Estimates for ideal, clean interfaces

formula	method	remark	work of separation W_sep [J/m2]
NiSb(0001) [P6₃/mmc]/Rb₂PtCl₆(111) [Fm3̄m] junction	ML-estimated r2SCAN+rVV10	this method failed a lab check: work of separation	1.41
LaRu₂(100) [Fd3̄m]/Ca₄Sb₂O(001) [I4/mmm] junction	ML-estimated r2SCAN+rVV10	this method failed a lab check: work of separation	1.38
I41/amd TaBO4(110) on C2/c CaAl4O7(100)	ML-estimated r2SCAN+rVV10	-	1.51
Mo(111) [Im3̄m]/SmRh(111) [Pm3̄m] junction	ML-estimated r2SCAN+rVV10	-	4.07
Tl(0001)/MgCO₃(101̄4) interface	ML-estimated r2SCAN+rVV10	this method failed a lab check: a work of adhesion's change between two substrates	0.36
P4/mmm FePd(001) on R-3m KDyS2(10-14)	ML-estimated r2SCAN+rVV10	this method failed a lab check: work of separation	1.52
Pm-3m HoTl(110) on Pmc21 AlInN2(100) [wurtzite (11-20)]	ML-estimated r2SCAN+rVV10	this method failed a lab check: work of separation	2.24
Mg(0001) [P6₃/mmc]/RhSi(111) [P2₁3] junction	ML-estimated r2SCAN+rVV10	-	2.78
LaTaO₄(100) [P2₁/c]/NdScO₃(100) [Pnma] junction	ML-estimated r2SCAN+rVV10	-	1.6
P4/mbm Nb3B2(100) on I4/mmm In(101)	ML-estimated r2SCAN+rVV10	-	2.67
AgAlTe₂(101) [I4̄2d]/ZnS(110) [F4̄3m] junction	ML-estimated r2SCAN+rVV10	-	0.33
YbIn(100) [Pm3̄m]/ZrNi₃(0001) [P6₃/mmc] junction	ML-estimated r2SCAN+rVV10	-	3
Pm-3m RuAl(110) on I4/mmm Sr4P2O(101)	ML-estimated r2SCAN+rVV10	this method failed a lab check: work of separation	1.58
NbN(101̄0) [P6̄m2]/Na₃OCl(100) [Pm3̄m] junction	ML-estimated r2SCAN+rVV10	this method failed a lab check: work of separation	1.5
Ag₂F(101̄0) [P3̄m1]/Pd₃Te₂(010) [Cmcm] junction	ML-estimated r2SCAN+rVV10	-	1.32
Ag(100) [Fm3̄m]/CsPbBr₃(010) [Pnma] junction	ML-estimated r2SCAN+rVV10	this method failed a lab check: work of separation	0.66
YSi₂(001) [I4₁/amd]/LaOF(001) [P4/nmm] junction	ML-estimated r2SCAN+rVV10	this method failed a lab check: work of separation	1.2
LiTl(110) [Pm3̄m]/Ca₃SnO(110) [Pm3̄m] junction	ML-estimated r2SCAN+rVV10	this method failed a lab check: work of separation	0.91
Fm-3m Pt(100) on P-43n Ag3PO4(100)	ML-estimated r2SCAN+rVV10	this method failed a lab check: work of separation	1.87
Sn(100) [I4₁/amd]/BiNbO₄(010) [Pnna] junction	ML-estimated r2SCAN+rVV10	this method failed a lab check: work of separation	0.33
NbN(101̄0) [P6̄m2]/CaTe(100) [Fm3̄m] junction	ML-estimated r2SCAN+rVV10	this method failed a lab check: work of separation	0.51
Pm-3m Ti3AlN(110) on Pm-3m ScAl3(110)	ML-estimated r2SCAN+rVV10	-	4.51
C2/m Ni3Sn4(100) on P-3m1 Nd2O2Se(0001)	ML-estimated r2SCAN+rVV10	this method failed a lab check: work of separation	1.36
Pt(001)/B-terminated MoB₂(0001) interface	ML-estimated r2SCAN+rVV10	this method has passed no lab check, and failed one on pairs that react	4.61